Calculated results with some random noise added

| Crystal | Symmetry | Case | Functional | Remark | Result |
|---|---|---|---|---|---|
| 4H-SiC | - | F_C-Ge_Si pair | approximate HSE06 | - | energy lowering upon pairing, F_C(0) + Ge_Si(0) → F_C–Ge_Si(0) 0.34 eV |
| α-Al2O3 | - | vacancy of Al next to interstitial H | approximate HSE06 | v_Al can rearrange into a lower defect | neutral-state association energy 6.76 eV |
| monoclinic HfO2 | P21/c | one W atom in place of a host Hf atom in the first coordination shell of S occupying one O site | approximate HSE06 | a level of S_O–W_Hf may be missing | complex binding energy, S_O(0) + W_Hf(-1) → S_O–W_Hf(-1) 1.27 eV |
| bixbyite In2O3 | - | interstitial H atom immediately neighbouring a vacancy on the In sublattice | approximate HSE06 | - | complex binding energy for total charge -2 2.12 eV |
| cubic Sc2O3 | Ia-3 | nearest-neighbour pair of Si occupying one Sc site and N substituting for O | approximate HSE06 | N_O–Si_Sc(+6) may not be converged; the host may rearrange around N_O–Si_Sc(+6) | charge-conserving binding energy for N_O(+4) + Si_Sc(+1) + h⁺ → N_O–Si_Sc(+6) 1.13 eV |
| Hf0.5Zr0.5O2 in hafnia's polar orthorhombic form, with Hf and Zr in alternate (001) planes | - | Ga_Hf-H_i pair | approximate HSE06 | - | binding energy of the complex formed via Ga_Hf(-1) + H_i(-1) → Ga_Hf–H_i(-2) -0.23 eV |
| diamond cubic Si | Fd-3m | interstitial C beside Te replacing a Si atom | approximate HSE06 | the host may rearrange around Te_Si–C_i(0) | binding energy (positive if they attract) (Te_Si(0) + C_i(0) → Te_Si–C_i(0)) 1.84 eV |
| anatase TiO2 | - | F replacing an O atom next to Y in place of one Ti atom | approximate HSE06 | - | binding energy, neutral complex from neutral partners 2.91 eV |
| monoclinic ZrO2 | - | Nb on Zr's site next to Si on Zr's site | approximate HSE06 | - | pair binding energy at total charge +2 -0.09 eV |
| beta-Ga2O3 | C2/m | F atom occupying an O site paired with Ge in place of one Ga atom | approximate HSE06 | - | neutral complex dissociation energy 0.44 eV |
| hafnon, HfSiO4 | - | first-neighbour pair formed by substitutional N on the O site and substitutional Ti on the Hf site | approximate HSE06 | N_O–Ti_Hf(+5) may not be converged; the host may rearrange around N_O–Ti_Hf(+5); N_O(+5) may not be converged; the host may rearrange around N_O(+5) | binding energy (positive if they attract) (N_O(+5) + Ti_Hf(0) → N_O–Ti_Hf(+5)) 0.22 eV |
| zinc-blende GaAs | - | N on As's site next to Sn on Ga's site | approximate HSE06 | - | binding energy for N_As(0) + Sn_Ga(+1) → N_As–Sn_Ga(+1) 0.31 eV |